Task: estimate the ML-r2SCAN+rVV10 result for the magnesium beryllium boride Mg3BeB16 (space group Pm).
Answer: effective mass of electrons along the crystallographic c axis 0.42 m₀

Task: estimate the ML-r2SCAN+U result for the manganese niobium oxide MnNb3O8 (space group Cm).
Answer: highest Γ-point LO phonon wavenumber 914 1/cm

Q: What does ML-r2SCAN+U give for AlCrPO6 (space group P-31c)?
A: The bulk modulus of elasticity is 216 GPa.

Q: What does ML-r²SCAN give for the Sc-Pt-Ga compound Sc4Pt3Ga (space group R-3m)?
A: The mean imaginary part of the interband dielectric function from 800 to 2500 nm is 33.8.

Q: What does ML-r²SCAN give for the Mg-Zr-Pd compound Mg5ZrPd6 (space group Immm)?
A: The interband ε2 at 1 eV is 32.3.

Q: What does ML-r²SCAN give for the Zr-Tc-Pd compound Zr2TcPd (space group Fm-3m)?
A: The N(EF) is 0.69 per eV per atom.

Task: estimate the ML-r²SCAN result for the La-Cu-Al compound La4Cu2Al3 (space group C2/m).
Answer: ratio of bulk to shear moduli (K/G) 2.07

Q: What does ML-r2SCAN+rVV10 shifted to the HSE06 gap give for NiBaF4 (space group C2/c)?
A: The optical absorption edge at 1 μm⁻¹ (direct transitions only) is 6.35 eV.